Ba2FeB2O6 in C2/m; ML-hybrid DFT (HSE06); optical dielectric constant 3.3
KLiAgPS4 in I-4; ML-DFT (r2SCAN); effective hole mass 1.2 m0
amorphous Zr1O1.45N0.36 on Si; ML-r2SCAN with hybrid band edges (remark: a learned potential made the glass; this method failed a lab check); electron injection barrier 0.8 eV
Pna21 ZnCl2(010) on Pm-3m SrTiO3(100); ML-r2SCAN+rVV10 with HSE06 band edges; barrier height for holes going from the film to the substrate -0.5 eV
Sr3Al2MoO9 in P-3m1; ML-hybrid DFT (HSE06); optical dielectric constant 4.2
cubic RuAl(110) with an orthorhombic PtSi(100) overlayer, coincidence cell 2; ML-r2SCAN+rVV10 (remark: this method failed a lab check); work of separation 3.9 J m⁻²
CuAl4 in P312; ML-PBEsol + spin-orbit coupling; electrical resistivity at 300 K 6 uOhm cm
Ta in Im-3m, dilute Mg solute; ML-DFT (r2SCAN); solution energy relative to the elemental solute 1.2 eV
C3HFS3 in P2_1/c; ML-hybrid DFT (HSE06); estimated band gap 3.1 eV
In0.5Ga0.5As0.8125P0.1875/In0.875Al0.125As0.0625P0.9375 heterojunction grown on InP(001); ML-HSE06 + spin-orbit coupling (remark: this method failed a lab check); barrier height for electrons going from the first layer to the second layer 0.3 eV
RbKLaI5 in P2/c; ML-r2SCAN+rVV10; effective hole mass 4 m0
PdGe on top of AlN(000-1); ML-DFT (r2SCAN); specific interfacial energy 2.0 J m⁻²
a-Al0.9Sr0.1O1.45 on a GaN substrate; ML-r2SCAN with hybrid band edges (remark: a learned potential made the glass; this method failed a lab check); electron injection barrier 2.5 eV
La3YO6 in R-3, zirconium on the lanthanum site, in the growth regime where the defect forms most readily; ML-r2SCAN with HSE06 band edges (remark: further charges may be stable); formation energy (EF = Eg/2) -0.8 eV
Pd2Si on top of AlGaN2(000-1); ML-r2SCAN with HSE06 band edges (remark: this method failed a lab check); Schottky barrier Φn 2.8 eV
Hf2MoGa3(10-11) slab in R-3m; ML-DFT (r2SCAN); E_surf 1.8 J m⁻²
a-Sb20Ge25S55; an ML model of a learned potential; volumetric mass density 3.6 g cm⁻³
KNbxSb1−xO3 (x = 0.5)/CaxPb1−xSnO3 (x = 0.5) heterojunction grown on KTaO3(001); an ML model of a dielectric-dependent hybrid + spin-orbit coupling (remark: this method failed a lab check); barrier height for holes going from the first layer to the second layer -1.0 eV
Rh with Sn in solid solution (600 K); ML-DFT (r2SCAN); Gibbs energy of GB segregation -0.5 eV
RbAl(SeO4)2 in P-3m1; ML-hybrid DFT (HSE06); estimated band gap 5.6 eV
ScRuB4(10-13) slab in P6/mmm; ML-DFT (r2SCAN); E_surf 2.3 J m⁻²
LaCe3BiAs3Se12 in Cm; ML-DFT (r2SCAN); electronic dielectric permittivity εel (r2SCAN meta-GGA) 11
Zr2CTe in R-3m; ML-DFT (r2SCAN); elastic shear modulus 92 GPa
RbSrVS4 in P2_1/m; ML-r2SCAN+rVV10; formation energy per atom -1.6 eV/atom